Estimated by a model fitted to DFT

{"formula": "NdCd(100) (Pm-3m)/ZrTe₃(10-1) (P2₁/m)", "xc": "surrogate r²SCAN+rVV10", "work of separation per unit area [J/m^2]": 2.5}
{"formula": "Re(0001) on Y2SiO5(−111) (X2 oxyorthosilicate structure)", "xc": "surrogate r²SCAN+rVV10", "remark": "this method failed a lab check: a work of adhesion's change between two substrates", "interface separation energy [J/m^2]": 1.2}
{"formula": "PtCoO₂(01-12) (R-3m)/HfO₂(100) (P4₂/nmc)", "xc": "surrogate r²SCAN+rVV10", "remark": "this method failed a lab check: work of separation", "work of separation per unit area [J/m^2]": 1.5}
{"formula": "BaNbO₃(110) (Pm-3m)/V₃S(110) (I-42m)", "xc": "surrogate r²SCAN+rVV10", "work of separation per unit area [J/m^2]": 1.7}
{"formula": "DyH₂(111) (Fm-3m)/C(111) (Fd-3m)", "xc": "surrogate r²SCAN+rVV10", "remark": "this method failed a lab check: work of separation", "work of separation per unit area [J/m^2]": 3.7}
{"formula": "R-3c Al2O3(11-23) on R-3m RbHoO2(10-14)", "xc": "surrogate r²SCAN+rVV10", "work of separation per unit area [J/m^2]": 1.9}
{"formula": "Nb₃Al₂C(110) (P4₁32)/Ni₃Si(100) (Pm-3m)", "xc": "surrogate r²SCAN+rVV10", "work of separation per unit area [J/m^2]": 4.6}